Machine-learning estimates, not calculations

At the ML-predicted r²SCAN+rVV10 level, C2/m NbTe2(10-1) on Pnma Ca2Ge(001) (remark: this method failed a lab check: work of separation) shows a work of separation of 0.89 J/m². At the ML-predicted r²SCAN+rVV10 level, a Ba (110) coating on Sr-terminated SrZrO3 (010) (remark: this method failed a lab check: a work of adhesion's change between two substrates) shows a work of separation of 0.82 J/m². At the ML-predicted r²SCAN+rVV10 level, a TaNi2 (001)/Ru (10-11) junction shows a work of separation of 4.89 J/m². According to ML-predicted r²SCAN+rVV10, a ZnO (0001)A/BaPdS2 (110) junction has a work of separation of 1.17 J/m². At the ML-predicted r²SCAN+rVV10 level, a Mo5Si3 (110)/Co2B (101) junction shows a work of separation of 4.88 J/m². At the ML-predicted r²SCAN+rVV10 level, C2/c GdNbO4(010) on Fm-3m SnTe(100) shows a work of separation of 0.3 J/m². At the ML-predicted r²SCAN+rVV10 level, P63/mmc Ti2AlC(0001) on P-4m2 AlGaAs2(100) [zincblende (110)] (remark: this method failed a lab check: work of separation) shows a work of separation of 3.03 J/m². At the ML-predicted r²SCAN+rVV10 level, Im-3m Na(100) on Immm RbO(001) (remark: this method failed a lab check: work of separation) shows a work of separation of 0.1 J/m².